Predictions of a model fitted to DFT (not calculations):

Task: estimate the ML-DFT (r2SCAN) result for Sr3CaSn2O9 in P-3m1.
Answer: atomisation energy per atom including spin-orbit effects 4.95 eV/atom

Task: estimate the ML-r²SCAN+U result for WP2O7 in P21.
Answer: hole density-of-states effective mass 6.5 m_e